ML estimates for real and hypothetical materials (not simulated directly).

ML-r²SCAN+U gives TlMo2O2(PO4)(P2O7) (space group No. 2) a predicted band gap of 2.3 eV.
ML-PBEsol predicts that Hf2CrGa5 (space group No. 107) has a predicted band gap of 0.0 eV.